interface of InP with In0.5625Al0.1875Ga0.25As grown on InP(110); ML-HSE06+SOC (remark: this method failed a lab check); ΔEc (second layer relative to the first layer): -0.13 eV
interface of In0.1875Al0.25Ga0.5625As0.375P0.625 with In0.25Ga0.75As grown on Hg0.3125Cd0.6875S(001); ML-HSE06+SOC (remark: this method failed a lab check); ΔEc (second layer relative to the first layer): -0.58 eV